Note: every value here is a machine-learned estimate of the named method's result; none was calculated or measured. Some random noise has been added.

As for B-ended aluminium diboride-type ScB2(11-21) coated with Cr(110), with an amount of N equivalent to 0.43 ML at the boundary (remark: this method has passed no lab check, and failed one on pairs that react), the relaxed separation work (lower of the values for leaving the impurity on the film or on the substrate) with ML-predicted r2SCAN+rVV10 comes out at about 3.8 J/m2.
Question: For a complex of interstitial Ru and one Co atom in place of a host Ge atom at nearest-neighbour separation in germanium, what is the binding energy (energy released when two neutral defects form a neutral pair) in ML-predicted HSE06? Answer: about 1.1 eV.
If you need the interface segregation energy (lowest-energy interface site minus semiconductor bulk site) for one Sc atom in an interstitial position at an interface site in the Pb (fcc)/Si(001) stack (remark: an idealized interface), ML-predicted r2SCAN gives -2.0 eV.
This section concerns the Zn(0001)/Ti-ended 211 MAX-type Ti2AlC(0001) junction incorporating N at an areal density of 12.4 nm^-2 (remark: not checked against measurements), whose relaxed interfacial work of separation in ML-predicted r2SCAN is about 1.71 J/m2.
For the complex formed when the S_i defect joins a vacant site bordered by one C in substitutional positions in silicon, ML-predicted HSE06 gives the neutral-interstitial binding energy as 5.7 eV.
For TiAl(101) on AlF3(01-12) (rhombohedral trifluoride structure) with H at 4.2 atoms per nm² where the two meet (remark: not checked against measurements), the relaxed adhesion energy (work per area to split the interface, minimized over which surface keeps the impurity) expected from ML-predicted r2SCAN is about 0.4 J/m².
For a system consisting of Si2N2O with Fe at a site normally held by Si sitting right next to the Cr_Si substitutional defect, the ML-predicted HSE06 binding energy (drop in energy from two distant neutral defects to one neutral pair) is 1.9 eV.
With exchange and correlation described by ML-predicted r2SCAN+rVV10, the work of separation (relaxed, with the impurity staying on whichever surface gives the lower energy) for the interface between W(110) and quartz-type SiO2(0001) containing S at a dose of 9.7e14 cm^-2 (remark: this method failed a lab check: a work of adhesion's change between two substrates) is 0.3 J/m².
The entry for the Se3V complex in germanium after capturing an extra C atom between lattice sites records the ML-predicted HSE06 interstitial trapping energy (energy before capture minus energy after, neutral charge states throughout) as 1.1 eV.
